ML estimates:

At the ML-HSE06+SOC level, Al0.125Ga0.875P/GaAs0.75P0.25 on GaAs(001) (remark: this method failed a lab check) shows a conduction band offset E_c(GaAs0.75P0.25) − E_c(Al0.125Ga0.875P) of 0.14 eV.